# Values estimated by a neural network (not simulated directly)

ML-r2SCAN+rVV10 with HSE06 band edges predicts that the KLuS₂(10-14)/SnO₂(110) interface, lattice match 2 has a valence offset (film less substrate) of 2.3 eV. ML-r2SCAN+rVV10 with HSE06 band edges predicts that Cmcm YBO3(100) on Fd-3m Si(110), fit 2 has a valence offset (film less substrate) of -4.1 eV.